Neural-network predictions (not calculations).

crystal; symmetry; theory; ionic permittivity
Cs₂CrO₃; Cmce; ML-r²SCAN+U and HSE06; 5.9
Li₃YAc₂Se₆; C2/m; ML-r²SCAN and r²SCAN+rVV10; 13.2
ZnV₂F₁₂; P1̄; ML-r²SCAN+rVV10 and HSE06; 3.46
SiTeSe4; R3m; ML-r²SCAN and r²SCAN+rVV10; 24.2
scheelite-type TbVO₄; -; ML-DFT-r2SCAN; 10.5
LiCaFe₂Co₃F₁₄; P1̄; ML-r²SCAN+U and HSE06; 5.2
K₃TaS₄; Pnma; ML-r²SCAN and r²SCAN+rVV10; 3.74
CaCuO2; Cmcm; ML-PBEsol+U; 8.1
Li₃Mn(CO₃)₃; Ama2; ML-DFT-r2SCAN; 3.78
GdB₅O₉; P31m; ML-DFT-r2SCAN; 5.1
SrO₂; Pnma; ML-DFT-r2SCAN; 7.4
CaCdSi2P4; I-4; ML-DFT-r2SCAN; 5.2
La₄ZnTi₃O₁₂; P1̄; ML-r²SCAN+U and HSE06; 31.0
CaAgVO₄; Pnma; ML-DFT-r2SCAN; 7.5
Ba₄BeAl₄ZnAs₈; P1; ML-r²SCAN and r²SCAN+rVV10; 8.0
CdMn₂Cl₆; P3̄1m; ML-r²SCAN+U and HSE06; 4.02
RaO2; I4/mmm; ML-DFT-r2SCAN; 12.7
Y₃UO₆(LaO₃); P6₃; ML-DFT-r2SCAN; 14.9
Ba₃CaGeN₄; Pnna; ML-DFT-r2SCAN; 17.7
InF3; Pnma; ML-DFT-r2SCAN; 4.44
CeScS₃; Pnma; ML-r²SCAN and PBEsol+U; 15.9
Li₈ZrO₆; R3̄; ML-DFT-r2SCAN; 9.7
VAg₅Se₂S₂F₂; Cm; ML-DFT-r2SCAN; 5.8
Mg₂As₂O₇; P1̄; ML-DFT-r2SCAN; 5.5